Learned estimates of DFT results (not first-principles results)

Crystal & Method & Remark & Schottky barrier height for electrons [eV] \\
\hline
ZnSe(001) covered by ZrVSi & ML-r2SCAN with HSE06 band edges & this method failed a lab check & 1.00 \\